Task: estimate the ML-r2SCAN+rVV10 with HSE06 band edges result for monolayer GaSe on RuO2(110) (remark: this method failed a lab check).
Answer: electron barrier 2.09 eV